Calculated results with some random noise added

monoclinic ZrO2 [P21/c], C on O's site next to C on O's site by approximate HSE06 hybrid DFT (remark: C_O–C_O(+6) may not be converged; a level of C_O–C_O may be missing) → E_bind (positive if bound) for C(O)³⁺ + C(O)³⁺ ⇌ (C(O)-C(O))⁶⁺ 2.26 eV
rutile SnO₂ [No. 136], pair made of Al incorporated on the Sn sublattice and Sb incorporated on the Sn sublattice by approximate HSE06 hybrid DFT → E_bind (positive if bound) for Al(Sn)⁻ + Sb(Sn)⁺ ⇌ (Al(Sn)-Sb(Sn))⁰ 0.53 eV
monoclinic HfO₂ [No. 14], pair made of C incorporated on the O sublattice and Mg incorporated on the Hf sublattice by approximate HSE06 hybrid DFT → (+/0) CTL above the VBM 3.52 eV
zinc-blende ZnS [F-43m], vacancy of S next to a vacancy of S by approximate HSE06 hybrid DFT → E_bind (positive if bound) for v(S)⁰ + v(S)⁰ ⇌ (v(S)-v(S))⁰ 0.22 eV
monoclinic Ga₂O₃, pair made of Li incorporated on the Ga sublattice and N incorporated on the O sublattice by approximate HSE06 hybrid DFT → E_bind (positive if bound) for Li(Ga)⁰ + N(O)⁺ ⇌ (Li(Ga)-N(O))⁺ 2.42 eV
4H-SiC [No. 186], pair made of As incorporated on the Si sublattice and As incorporated on the Si sublattice by approximate HSE06 hybrid DFT (remark: a level of As_Si–As_Si(0) may be missing) → E_bind (positive if bound) for E_F at the CBM -0.52 eV
wurtzite GaN [P63mc], C on N's site next to O on N's site by approximate HSE06 hybrid DFT → E_bind (positive if bound) for E_F at midgap 0.34 eV
hafnon (HfSiO₄), pair made of La incorporated on the Hf sublattice and antisite Si on the Hf sublattice by approximate HSE06 hybrid DFT (remark: the host may rearrange around La_Hf–Si_Hf(+1)) → (2+/+) CTL below the CBM 6.9 eV
GaAs, pair made of a missing As atom and a missing Ga atom by approximate HSE06 hybrid DFT (remark: v_As can rearrange into a lower defect; v_Ga can rearrange into a lower defect) → E_bind (positive if bound) for v(As)⁺ + v(Ga)⁰ ⇌ (v(As)-v(Ga))⁺ 2.2 eV
sapphire (Al₂O₃), pair made of Ge incorporated on the Al sublattice and La incorporated on the Al sublattice by approximate HSE06 hybrid DFT → E_bind (positive if bound) for neutral defects 0.58 eV
YF₃ [No. 62], Ar diffusing interstitially, orthorhombic, neutral by approximate r2SCAN meta-GGA (remark: In r2SCAN another form that isn't compact lies up to 0.2 eV below the one that the barrier counts from) → migration energy (E_m) parallel to [0 1 0] 0.22 eV
wurtzite BeO [No. 186], pair made of F incorporated on the O sublattice and a missing O atom by approximate HSE06 hybrid DFT → E_bind (positive if bound) for F(O)⁰ + v(O)⁰ ⇌ (F(O)-v(O))⁰ 1.25 eV